A fitted model's guesses for real and hypothetical materials.

Task: estimate the ML-r²SCAN+U result for MgMnNiO4 (C2/c, monoclinic).
Answer: hole mass 2.75 m0

Q: What does ML-DFT-r2SCAN give for Bi3Mg2O14Ta3 (R-3m, rhombohedral)?
A: The hole mass is 2.63 m0.

Task: estimate the ML-r²SCAN+U result for O13Ra5Y3 (P2_1, monoclinic).
Answer: hole mass 6.5 m0

Q: What does ML-DFT-r2SCAN give for LaAg8Al7O16 (R-3m)?
A: The hole mass is 2.16 m0.

Task: estimate the ML-r²SCAN+rVV10 result for AgSbBr6 (C2/m).
Answer: hole mass 1.31 m0

Task: estimate the ML-HSE06 with spin-orbit coupling where it matters, averaged at 300 K, over all directions result for Al2Te2S (I41md).
Answer: HSE06 mean hole effective mass m_h* 0.86 m0

Task: estimate the ML-r²SCAN+rVV10 result for Cl2CuH11S8Sb2 (P-1, triclinic).
Answer: hole mass 9.3 m0

Q: What does ML-DFT-r2SCAN give for 2H-AgAlO2?
A: The hole mass is 1.88 m0.

Task: estimate the ML-r²SCAN+rVV10 result for Ba4Sb3 (Pbam, orthorhombic).
Answer: hole mass 0.78 m0

Q: What does ML-DFT-r2SCAN give for CrF4In (C2/c, monoclinic)?
A: The hole mass is 1.21 m0.

Task: estimate the ML-r²SCAN+U result for In2MnO6Zn (R3, rhombohedral).
Answer: hole mass 3.3 m0

Q: What does ML-HSE06 with spin-orbit coupling where it matters, averaged at 300 K, over all directions give for Al3CaK3Mg5P8 (P1, triclinic)?
A: The HSE06 mean hole effective mass m_h* is 1.11 m0.

Q: What does ML-r²SCAN+rVV10 give for F6HIr (P-1, triclinic)?
A: The hole mass is 13.1 m0.

Task: estimate the ML-DFT-r2SCAN result for O4PtSc2 (I4_1/acd, tetragonal).
Answer: hole mass 1.59 m0

Task: estimate the ML-DFT-r2SCAN result for SrLuBeSe2S (P-1).
Answer: hole mass 1.31 m0

Q: What does ML-r²SCAN+rVV10 give for Rb4ThInBiS7 (Pm)?
A: The hole mass is 1.63 m0.

Task: estimate the ML-r²SCAN+rVV10 result for AgAsHg3S6Se3Sr (P2_1/m, monoclinic).
Answer: hole mass 1.55 m0

Task: estimate the ML-r²SCAN+U result for Ca5CoO6 (C2/m, monoclinic).
Answer: hole mass 9.5 m0

Q: What does ML-DFT-r2SCAN give for Sr3P2O2S6 (P-3m1)?
A: The hole mass is 0.86 m0.

Q: What does ML-DFT-r2SCAN give for Cr3NaSe3 (P6_3/m, hexagonal)?
A: The hole mass is 6.4 m0.

Task: estimate the ML-r²SCAN+U result for FeO4Zn3 (Pmn2_1, orthorhombic).
Answer: hole mass 7.8 m0

Q: What does ML-r²SCAN+rVV10 give for S6SrUZr (P-31c, trigonal)?
A: The hole mass is 1.69 m0.

Q: What does ML-r²SCAN+U give for GaGeWO6 (P42nm)?
A: The hole mass is 6.0 m0.

Q: What does ML-r²SCAN+U+rVV10 give for CoMoO6Te (P2_12_12, orthorhombic)?
A: The hole mass is 4.3 m0.

Q: What does ML-DFT-r2SCAN give for O16Sn7Ti (Cmmm, orthorhombic)?
A: The hole mass is 1.68 m0.

Q: What does ML-r²SCAN+rVV10 give for C12H32Er2O22 (P-1, triclinic)?
A: The hole mass is 14.3 m0.

Task: estimate the ML-DFT-r2SCAN result for Ag8AuF48V7 (C2/m, monoclinic).
Answer: hole mass 7.3 m0

Task: estimate the ML-DFT-r2SCAN result for Cs3F6In (P2_1/c, monoclinic).
Answer: hole mass 16.0 m0

Q: What does ML-r²SCAN+rVV10 give for BrCa2HO (P2_1/m, monoclinic)?
A: The hole mass is 3.4 m0.

Q: What does ML-r²SCAN+rVV10 give for Br2GdS2 (P-1, triclinic)?
A: The hole mass is 5.1 m0.

Q: What does ML-r²SCAN+rVV10 give for BaO6SiTe (P312, trigonal)?
A: The hole mass is 5.3 m0.

Q: What does ML-DFT-r2SCAN give for Na2O6Si2Zn (C2/c, monoclinic)?
A: The hole mass is 4.6 m0.